Surrogate-model predictions

Q: What does ML-r2SCAN+rVV10 give for TiS3(10-1) on RuSi(110)?
A: The separation work is 1.39 J m⁻².

Task: estimate the ML-r2SCAN+rVV10 result for P63mc MoN(10-10) on P21/c NdS2(100) (remark: this method failed a lab check: work of separation).
Answer: separation work 1.37 J m⁻²

Q: What does ML-r2SCAN+rVV10 give for Ru2Si(010) on Ti5Si3(10-11)?
A: The separation work is 4.55 J m⁻².

Task: estimate the ML-r2SCAN+rVV10 result for Os(10-11) on Mo3Al2C(100).
Answer: separation work 5.35 J m⁻²

Q: What does ML-r2SCAN+rVV10 give for LaZn(110) on rhombohedral LaAlO3(10-11) (remark: this method failed a lab check: work of separation)?
A: The separation work is 1.72 J m⁻².

Q: What does ML-r2SCAN+rVV10 give for Ti(10-10) on ZrH2(101)?
A: The separation work is 3.17 J m⁻².

Task: estimate the ML-r2SCAN+rVV10 result for Ti(10-10) on ZrIr3(111).
Answer: separation work 5.69 J m⁻²

Q: What does ML-r2SCAN+rVV10 give for SrSn(001) on Ca3GeO(121) (remark: this method failed a lab check: work of separation)?
A: The separation work is 1.04 J m⁻².

Task: estimate the ML-r2SCAN+rVV10 result for Pnnm PtGe2(010) on P-6m2 LiPd(10-11).
Answer: separation work 2.37 J m⁻²

Q: What does ML-r2SCAN+rVV10 give for P6/mmm YbSi2(10-11) on P3221 SiO2(10-10) (remark: this method failed a lab check: work of separation)?
A: The separation work is 2.39 J m⁻².

Q: What does ML-r2SCAN+rVV10 give for Pm-3m Ti3AlC(110) on Pm-3m NdZn(110)?
A: The separation work is 2.96 J m⁻².

Q: What does ML-r2SCAN+rVV10 give for Er(10-11) on Co2AlSi2(01-11)?
A: The separation work is 3.4 J m⁻².